Estimated by a model fitted to DFT

ML-predicted r2SCAN+rVV10 run on Pm-3n Mo3Si(111) on P63/mmc Sc2O2S(0001) (remark: this method failed a lab check: work of separation) finished: work of separation W_sep = 1.95 J m-2